Approximate values: calculated results with some random noise added.

Here the unrelaxed work of separation for monolayer GaS on Td-WTe2 is given by approximate r²SCAN+rVV10 as about 0.62 J/m².
Evaluating the electron barrier from the first layer into the second for the GaAs0.5625P0.4375–GaP heterointerface, strained to GaP (001) with approximate HSE06+SOC gives 0.24 eV.
If approximate r²SCAN+rVV10 with HSE06 band edges is used for the WTeSe/WTe2 vdW heterojunction (remark: this method failed a lab check: barrier for holes), the resulting hole barrier from the lower sheet into the upper is 0.15 eV.
Within the approximate HSE06 approximation, the migration barrier (along [0 0 1]) for migration of the S interstitial in polar orthorhombic hafnium(IV) oxide (Pca21, No. 29, doubly negative) takes the value about 1.06 eV.
This section concerns MgGeAs2(100) [I-42d]/Al2O3(100) [C2/m], whose conduction offset (film less substrate) in approximate r²SCAN+rVV10 with HSE06 band edges is -1.63 eV.
The migration barrier (in all three dimensions) that approximate r2SCAN assigns to Si-vacancy-assisted migration of Si-site P in 3C-carborundum (F-43m, No. 216, net charge 0, unpaired electrons: 1) is about 4.15 eV.
Here the conduction offset (film less substrate) for BAsO4(100) [I-4]/La2SiO5(010) [P21/c] is given by approximate r²SCAN+rVV10 with HSE06 band edges as about -1.68 eV.
The energy relative to the main interface site (in place of Ge, in the interior of Ge) obtained with approximate HSE06 for the Si0.5Ge0.5/Ge(001) heterojunction with an interfacial Ge or Si atom replaced by Tl (areal density 1.55 × 10¹⁴ cm⁻²) (remark: the alloy is an ordered stand-in) is 0.0 eV.
Turning to the MgSe–Hg0.25Mg0.75S0.5625Se0.4375 heterointerface, strained to InP (001), the approximate HSE06+SOC hole barrier from the first layer into the second amounts to -0.26 eV.
We consider migration of the Pd interstitial in bixbyite scandium sesquioxide (Ia-3, No. 206, doubly positive, unpaired electrons: 2) (remark: If the spin changes on the way, to 0 unpaired electrons, the barrier in r2SCAN could be as low as 1.37 eV; If the spin changes on the way, to 0 unpaired electrons, the barrier in HSE06 could be as low as 1.28 eV), for which the approximate r2SCAN migration barrier (in all three dimensions) is about 2.29 eV.
In the approximate HSE06 description of a complex of a Cd-for-Ga substitution and a P-site vacancy (Cd_Ga–V_P) in gallium monophosphide, the metastable transition level below conduction band (+1/0) is about 2.53 eV.
With approximate r²SCAN with hybrid band edges, the electron barrier for the Zr0.6Hf0.4O1.22N0.52/GaN interface (remark: a learned potential made the glass; this method failed a lab check: barrier for electrons) is about 0.42 eV.
The segregation energy (from the interior of Si0.75Ge0.25) for interstitial lithium at the interface of silicon grown on (001)-oriented Si0.75Ge0.25 (areal density 0.83 × 10¹⁴ cm⁻²) (remark: the alloy is an ordered stand-in), according to approximate r2SCAN, is 0.05 eV.
Approximate HSE06+SOC puts the segregation energy from the bulk for In for Si in plane 4 (site 1, with 2 Ge and 2 Si as neighbours) at a contact of amorphous Ti0.50(Si,Ge)0.50 on Si0.5Ge0.5, wide sample 7 at about -0.28 eV.
Applied to BeS(110) [F-43m]/Bi2O2Se(103) [I4/mmm], approximate r²SCAN+rVV10 with HSE06 band edges gives the valence offset (film less substrate) as -0.63 eV.
